Estimates from a network trained on simulations for known or invented materials (not calculations).

ML-DFT (r2SCAN) predicts that AgFeSb4Se8 [P2_1/m, monoclinic] has a hole effective mass of 1.06 m0.
ML-r2SCAN+U gives MnCoB3As2O10 [R3, rhombohedral] a hole effective mass of 11.0 m0.
ML-r2SCAN+rVV10 predicts that Li4TlBr5 [Fmmm, orthorhombic] has an electron band mass of 0.54 m0.
ML-DFT (r2SCAN) predicts that a (10-110)-oriented surface of Li28P2H35Ir3Pt9 [R-3m, rhombohedral] has a WF of 3.46 eV.
ML-DFT (r2SCAN) gives a (101)-oriented surface of La4GeTe3 [I4/mmm, tetragonal] a surface energy of 0.70 J/m².
ML-r2SCAN+rVV10 with HSE06 band edges gives Pm-3n Mo3Ga(110) on I41/a BaWO4(101) (remark: this method failed a lab check) an electron injection barrier of 1.06 eV.
ML-DFT (r2SCAN) predicts that the (110) surface of ThZrO4 [C2/c] has a surface energy of 1.30 J/m².
ML-hybrid DFT (HSE06) gives a P vacancy (V_{P}) in ZnGeP2 [I-42d, tetragonal] (remark: further charges may be stable) a trap level E_t − E_v (0/-) of 0.87 eV.